According to ML-r2SCAN+rVV10, P4/nmm CaHCl(001) on Cmcm AgCuS(010) (remark: this method failed a lab check) has a W_sep of 0.24 J m-2.

At the ML-r2SCAN+rVV10 level, tetragonal Li2CN2(101) covered by orthorhombic ZrSi2(001) (remark: this method failed a lab check) shows a W_sep of 0.58 J m-2.

At the ML-r2SCAN+rVV10 level, rhombohedral LiPb(11-20) covered by trigonal ZrS2(0001) (remark: this method failed a lab check) shows a W_sep of 0.69 J m-2.

According to ML-r2SCAN+rVV10, cubic Y2O3(110) covered by cubic ZrMo2(110) (remark: this method failed a lab check) has a W_sep of 2.13 J m-2.

At the ML-r2SCAN+rVV10 level, Fm-3m LaH2(111) on Im-3m Mo(110) (remark: this method failed a lab check) shows a W_sep of 2.47 J m-2.

According to ML-r2SCAN+rVV10, tetragonal CuAlSe2(101) covered by cubic Li3NbO4(110) (remark: this method failed a lab check) has a W_sep of 0.71 J m-2.

According to ML-r2SCAN+rVV10, Fm-3m RbF(100) on R3m GeTe(11-20) (remark: this method failed a lab check) has a W_sep of 0.19 J m-2.

According to ML-r2SCAN+rVV10, monoclinic GdTaO4(001) covered by orthorhombic CsS(010) (remark: this method failed a lab check) has a W_sep of 0.62 J m-2.

At the ML-r2SCAN+rVV10 level, Pm-3m LaSn3(110) on Pnma CsPbBr3(010) (remark: this method failed a lab check) shows a W_sep of 0.79 J m-2.

At the ML-r2SCAN+rVV10 level, rhombohedral Ba2NF(10-14) covered by orthorhombic SnS(100) (remark: this method failed a lab check) shows a W_sep of 0.94 J m-2.

At the ML-r2SCAN+rVV10 level, orthorhombic SrRuO3(101) covered by tetragonal W5Si3(100) (remark: this method failed a lab check) shows a W_sep of 3.23 J m-2.

According to ML-r2SCAN+rVV10, orthorhombic V6Si5(110) covered by orthorhombic OsSb2(101) (remark: this method failed a lab check) has a W_sep of 3.01 J m-2.